# Approximate values from a learned model for real and hypothetical materials (not first-principles results)

Formula  Method  Interface dipole (ID) [eV]
BaCl2 (001) on a RbLaSe2 (10-11) substrate  ML-r²SCAN+rVV10  0.50
MgAs4 (100) on a BaHfN2 (001) substrate  ML-r²SCAN+rVV10  2.53
Ag (111) on an AlGaN2 (100) [wurtzite (11-20)] substrate  ML-r²SCAN+rVV10  -0.04
P4/nmm PrOCl(001) on P-3m1 Rb2PtC2(11-20)  ML-r²SCAN+rVV10  0.62
Pnma LaAsTe(001) on F-43m CdTe(100)  ML-r²SCAN+rVV10  -0.68
Ga2AsP (001) [zincblende (100)] on a Mg2Sn (110) substrate  ML-r²SCAN+rVV10  0.43
HfMo2 (111) on a cubic SrZrO3 (100) substrate  ML-r²SCAN+rVV10  1.95
Sr2TiO4 (001) on a cubic ZrO2 (111) substrate  ML-r²SCAN+rVV10  -2.04
tetragonal BaTiO3 (110) on a Sr2Nb2O7 (010) substrate  ML-r²SCAN+rVV10  -0.08
NbSe2 (0001) on a cubic CdSe (110) substrate  ML-r²SCAN+rVV10  0.22
InSb (111)A on an InGaSb2 (100) [zincblende (110)] substrate  ML-r²SCAN+rVV10  -0.23
P6/mmm ThIr5(10-10) on Pmc21 AlGaN2(010) [wurtzite (10-10)]  ML-r²SCAN+rVV10  0.20
Nb3Si2 (111) on a Nb2O5 (100) substrate  ML-r²SCAN+rVV10  -0.91
SrCl2 (111) on an InGaAs2 (100) [zincblende (110)] substrate  ML-r²SCAN+rVV10  -0.30
Re (10-10) on a WSe2 (0001) substrate  ML-r²SCAN+rVV10  0.53
PtP2 (110) on a RbNdSe2 (0001) substrate  ML-r²SCAN+rVV10  2.82
MgO (100) on a Li3N (11-20) substrate, lattice match 2  ML-r²SCAN+rVV10  0.12
SnF3 (100) on a CuInTe2 (110) substrate, lattice match 2  ML-r²SCAN+rVV10  0.35
InTe (100) on a Sr4P2O (001) substrate  ML-r²SCAN+rVV10  1.61
NbGa3 (001) on a TlBiS2 (10-14) substrate  ML-r²SCAN+rVV10  0.54
Ru (10-11) on a monoclinic HfZrO4 (102) [ferroelectric hafnia (210)] substrate  ML-r²SCAN+rVV10  1.07
NaMgAs (101) on a Cu2CdSnTe4 (001) substrate  ML-r²SCAN+rVV10  -1.34
LaYO3 (100) on a Si (110) substrate, lattice match 3  ML-r²SCAN+rVV10  -2.57
P63/mmc Na3Sb(10-10) on Pbcn Rh2S3(001), fit 2  ML-r²SCAN+rVV10  -2.77